Predictions of a model fitted to DFT for real and hypothetical materials (not calculations):

CH3F in Cmc21, No. 36 by ML-r²SCAN+rVV10 => valence-band hole effective mass 5 m0
Cd2SnTiP4 in I-4, No. 82 by ML-r²SCAN, averaged at 300 K, over all directions => direction-averaged hole mass 0.8 m0